Compound; Symmetry; System; Method; Remark; Result
(11-20) rhombohedral Ni17Sr2 surface; R-3m, rhombohedral; -; ML-r2SCAN+rVV10; -; surface energy σ 1.91 J m⁻²
monoclinic Ag2Be2S5Sn; C2, monoclinic; -; ML-r2SCAN+rVV10; -; hole effective mass 0.95 m0
a-Zr0.7Mg0.3O1.7/SiGe3 stack; -; -; ML-r2SCAN with hybrid band edges; "a learned potential made the glass; this method failed a lab check"; conduction band offset (CBO, the insulator relative to the semiconductor) 2.11 eV
Tl3TaS4; Fdd2; (111) surface; ML-r2SCAN+rVV10; -; valence band maximum below the vacuum level 5.43 eV